A fitted model's guesses for materials that may not exist (not simulated directly)

Formula & Theory & Remark & Conduction band discontinuity (Al$_{0.5}$Ta$_{0.5}$O$_{1.22}$N$_{0.52}$ relative to GaN) [eV] \\
\hline
amorphous Al0.5Ta0.5O1.22N0.52 on GaN & ML-r2SCAN with hybrid band edges & a learned potential made the glass; this method failed a lab check & 1.1 \\